# Learned estimates of DFT results

intermetallic La3Rh2Ag2Sn4 (#71) by ML-r2SCAN → visible transmittance T_vis at a film thickness of 10 nm 31 %
Ni2Ge8Pd3Pt3 (#11) by ML-r2SCAN → visible transmittance T_vis at a film thickness of 10 nm 20 %
intermetallic LaMn2Pt (#97) by ML-r2SCAN → visible transmittance T_vis at a film thickness of 10 nm 27 %
intermetallic Mg6Zn2Sn (#71) by ML-r2SCAN → visible transmittance T_vis at a film thickness of 10 nm 16 %
ScMn2CP (Cmcm) by ML-r2SCAN → visible transmittance T_vis at a film thickness of 10 nm 25 %
intermetallic ZnTa5W6 (#194) by ML-r2SCAN → visible transmittance T_vis at a film thickness of 10 nm 19 %
Y2Ta12Cr3InCu4 (P-42m) by ML-r2SCAN → visible transmittance T_vis at a film thickness of 10 nm 19 %
intermetallic LaZn2Al4 (#81) by ML-r2SCAN → visible transmittance T_vis at a film thickness of 10 nm 13 %
intermetallic Hf5VMn4 (#123) by ML-r2SCAN → visible transmittance T_vis at a film thickness of 10 nm 33 %
Ta4SiS8 (#216) by ML-r2SCAN → visible transmittance T_vis at a film thickness of 10 nm 52 %
intermetallic SnNiCu (#44) by ML-r2SCAN → visible transmittance T_vis at a film thickness of 10 nm 29 %
HfNb4Ru (Pm) by ML-r2SCAN → visible transmittance T_vis at a film thickness of 10 nm 15 %